amorphous Si<sub>0.78</sub>Ta<sub>0.22</sub>O<sub>1.14</sub>N<sub>0.64</sub> by ML-DFT (r2SCAN) (remark: a learned potential made the glass) => formation energy -2.13 eV per atom
amorphous SiO<sub>2</sub>-SrO-Al<sub>2</sub>O<sub>3</sub> (molar ratio 55.3:38.3:6.4) by ML-DFT (r2SCAN) (remark: a learned potential made the glass) => formation energy -3.13 eV per atom
amorphous Ge24Si13As10S53 by ML-r²SCAN+D3 (remark: a learned potential made the glass) => formation energy -0.32 eV per atom
amorphous Te<sub>36</sub>As<sub>24</sub>Sb<sub>24</sub>Ge<sub>10</sub>Se<sub>6</sub> by ML-r²SCAN+D3 (remark: a learned potential made the glass) => formation energy 0.04 eV per atom
amorphous As40Sm6Se45Te9 by ML-r²SCAN+D3 (remark: a learned potential made the glass) => formation energy -0.12 eV per atom
amorphous Sc34Al33Se31Y2 oxynitride with 6% N by ML-DFT (r2SCAN) (remark: a learned potential made the glass) => formation energy -2.73 eV per atom
amorphous Se<sub>74</sub>Ga<sub>17</sub>Si<sub>9</sub> by ML-r²SCAN+D3 (remark: a learned potential made the glass) => formation energy -0.30 eV per atom
amorphous Si14Se52As34 by ML-r²SCAN+D3 (remark: a learned potential made the glass) => formation energy -0.15 eV per atom
amorphous Si<sub>0.41</sub>La<sub>0.36</sub>Ti<sub>0.23</sub>O<sub>1.3</sub>N<sub>0.35</sub> by ML-DFT (r2SCAN) (remark: a learned potential made the glass) => formation energy -2.86 eV per atom
amorphous Al<sub>2</sub>O<sub>3</sub>-SiO<sub>2</sub>-Y<sub>2</sub>O<sub>3</sub> (molar ratio 35:54:10.9) by ML-DFT (r2SCAN) (remark: a learned potential made the glass) => formation energy -3.15 eV per atom
amorphous Si<sub>0.5</sub>Mg<sub>0.44</sub>Sc<sub>0.06</sub>O<sub>0.8</sub>N<sub>0.49</sub> by ML-DFT (r2SCAN) (remark: a learned potential made the glass) => formation energy -2.22 eV per atom
amorphous Se<sub>74</sub>Si<sub>17</sub>Ga<sub>9</sub> by ML-r²SCAN+D3 (remark: a learned potential made the glass) => formation energy -0.29 eV per atom